Surrogate-model predictions

compound & functional & remark & result \\
\hline
Al(111)/Sr3V2O8(01-12) & ML-r2SCAN+rVV10 & this method failed a lab check: work of separation & interface separation energy 0.77 J m-2 \\
AgMg(110) in contact with Ni2Si(100) & ML-r2SCAN+rVV10 & this method has passed no lab check, and failed one on pairs that react & work of interfacial separation per unit area 2.51 J m-2 \\